Estimates, from a fitted model

Table. ML-estimated Young's modulus E [GPa].
Si<sub>4</sub>PtGa<sub>5</sub>, 124
CdLi<sub>2</sub>Si, 71
Fe<sub>2</sub>O<sub>2.4</sub>B<sub>0.6</sub>, 141
Ba3TaAs3O, 51
Ni4Sb10.9Sn1.1, 108
Cs<sub>1.7</sub>Rb<sub>0.3</sub>, 2.01
In<sub>0.14</sub>Ti<sub>0.86</sub>, 127
Mg<sub>8</sub>Cs<sub>5</sub>BAs<sub>8</sub>, 41.3